Rough figures, taken from calculations and perturbed at random

Compound; System; Method; Remark; Result
monoclinic HfO2; Al_Hf-Lu_Hf complex; approximate HSE06; the host may rearrange around Al_Hf–Lu_Hf(0); ε(0/-2) referenced to the valence band edge 1.33 eV
α-Al2O3; diffusing Zn interstitials in charge state +2; approximate r2SCAN; -; activation energy for migration (in all three dimensions) 1.93 eV